compound	space group	method	largest longitudinal g [mV m/N]
TaZrCrO6	P4_2nm	ML-r2SCAN+U and HSE06	6
Mn2Hg3SrO8	P4mm	ML-r2SCAN+U and HSE06	29
MgZn2Te3	Cmc21	ML-DFT-r2SCAN	18
NiB4O7	Pmn21	ML-DFT-r2SCAN	31
Cr3Al2MgSe8	R3m	ML-r2SCAN and PBEsol+U	19
LaBaPTe	R3m	ML-r2SCAN+rVV10 and r2SCAN	14
Ca2OF3	Amm2	ML-r2SCAN+U and HSE06	85
Hf4Li3O12	P1	ML-r2SCAN and HSE06	60
ordered Ca2Sn1.5Ge2.5Te3	I-42d	ML-DFT-r2SCAN	30
Ni2BaF6	Cm	ML-r2SCAN+U and HSE06	103
CuH12C11N5	I222	ML-DFT-r2SCAN	134
Ta2CrO5N	Pmn2_1	ML-r2SCAN+U and HSE06	19
LaTeF	P2_1	ML-DFT-r2SCAN	80
TiZr2Ra3O9	P3m1	ML-DFT-r2SCAN	20
CsKMg2As2	P4mm	ML-DFT-r2SCAN	10
Ca3Y3Ge2Mo4O24	R32	ML-r2SCAN+U and HSE06	34
HfCu4Te4	I-42m	ML-r2SCAN+rVV10 and r2SCAN	3
SnBeNa2S4	Pc	ML-r2SCAN+rVV10 and r2SCAN	149
BaAl4S7	Pc	ML-r2SCAN+rVV10 and r2SCAN	75
K2O2	P-62m	ML-DFT-r2SCAN	52
ordered MnZn2Hg2Se2.5S2.5	Imm2	ML-r2SCAN and PBEsol+U	42
AgMg2AlO4	I-42m	ML-DFT-r2SCAN	76
ordered SnTe0.5Se0.5	Pmc2_1	ML-r2SCAN+rVV10 and r2SCAN	99
BaCaZnAs2	Cmc21	ML-r2SCAN+rVV10 and r2SCAN	116
TlMnN3O6	R3	ML-DFT-r2SCAN	47
Al4NiZnO8	F-43m	ML-r2SCAN+U and HSE06	6
BeGa2S4	I-4	ML-DFT-r2SCAN	14
CaIn2S4	P4122	ML-DFT-r2SCAN	8
ordered Ba0.5Sr0.5ZnF4	I-4	ML-DFT-r2SCAN	53
K5Ba2CaScF14	Pmc21	ML-DFT-r2SCAN	64
ordered CdTe0.25Se0.5S0.25	I-42m	ML-r2SCAN+rVV10 and r2SCAN	57
SnHg2S3	Imm2	ML-DFT-r2SCAN	136